These calculated values have been blurred a little, so none is exact

compound, symmetry, case, theory, remark, result
rhombohedral YOF, "R-3m, no. 166", "Brᵢ diffusion, rhombohedral, 1- charge state", approximate r2SCAN meta-GGA, "In r2SCAN a form with the displaced host atom further from the guest, or the host further rearranged, lies up to 0.3 eV below the lowest compact form", migration barrier (within the (0 0 1) plane) 0.6 eV
TiO2, I41/amd, "Ta migration by the interstitial mechanism, anatase, charge +5", approximate r2SCAN meta-GGA, "In r2SCAN a form with the displaced host atom further from the guest, or the host further rearranged, lies up to 0.3 eV below the lowest compact form", migration barrier (in all three dimensions) 2.24 eV
monoclinic HfO₂, "P2₁/c, no. 14", V_O–Si_Hf, approximate HSE06 hybrid DFT, -, transition level above valence band (0/-1) 4.63 eV
gallium arsenide GaAs, -, V_As–Te_As, approximate HSE06 hybrid DFT, the host may rearrange around Te_As–v_As(0); Te_As–v_As can rearrange into a lower defect, transition level above valence band (+2/0) 0.36 eV
gallium antimonide GaSb, -, Zn_Ga–Si_Sb, approximate HSE06 hybrid DFT, -, binding energy (positive if they attract) (between neutral defects) -0.15 eV
cubic diamond (C), -, P_C–As_C, approximate HSE06 hybrid DFT, As_C–P_C(0) has rearranged away from the named sites; the host may rearrange around As_C–P_C(0), binding energy (positive if they attract) (As_C(0) + P_C(0) → As_C–P_C(0)) 1.95 eV
2H-MoS₂, -, Ta_Mo–F_S, approximate HSE06 hybrid DFT, -, binding energy (positive if they attract) (between neutral defects) 1.55 eV
rhombohedral LaAlO3, R-3c, Ca on La's site next to Hf on Al's site, approximate HSE06 hybrid DFT, -, binding energy (positive if they attract) (Ca_La(-1) + Hf_Al(+1) → Ca_La–Hf_Al(0)) 0.12 eV
cubic BAs, "F-43m, no. 216", "Brᵢ diffusion, zinc-blende, 1+ charge state", approximate r2SCAN meta-GGA, -, migration barrier (in all three dimensions) 1.18 eV
Cu2O, Pn-3m, Zn on Cu's site next to Zn on Cu's site, approximate HSE06 hybrid DFT, the host may rearrange around Zn_Cu–Zn_Cu(-1), binding energy (positive if they attract) (Fermi level at the conduction band's bottom) 1.22 eV
β-Ga₂O₃, -, Zr_Ga–C_O, approximate HSE06 hybrid DFT, C_O–Zr_Ga(+5) has rearranged away from the named sites; C_O–Zr_Ga(+5) may not be converged; C_O–Zr_Ga(+4) has rearranged away from the named sites; C_O–Zr_Ga(+4) may not be converged, transition level above valence band (+5/+4) 1.65 eV
tetragonal rutile SnO₂, -, Zn_Sn–Sb_Sn, approximate HSE06 hybrid DFT, -, binding energy (positive if they attract) (Sb_Sn(+1) + Zn_Sn(+1) → Sb_Sn–Zn_Sn(+2)) -0.86 eV
diamond cubic Si, Fd-3m, B on Si's site next to B on Si's site, approximate HSE06 hybrid DFT, -, binding energy (positive if they attract) (between neutral defects) -1.11 eV
HfZrO4, Pc, "Sr on Hf's site next to Y on Hf's site, an ordered alloy", approximate HSE06 hybrid DFT, -, transition level below conduction band (-1/-3) 4.32 eV
monoclinic ZrO₂, "P2₁/c, no. 14", Hf_Zr–Ga_Zr, approximate HSE06 hybrid DFT, the host may rearrange around Ga_Zr–Hf_Zr(+1), transition level above valence band (+1/0) 0.39 eV
monoclinic indium gallium zinc oxide InGaZnO₄, "P2/m, no. 10", "N_O–Al_Ga, atomically ordered alloy", approximate HSE06 hybrid DFT, -, binding energy (positive if they attract) (Fermi level at the conduction band's bottom) -0.52 eV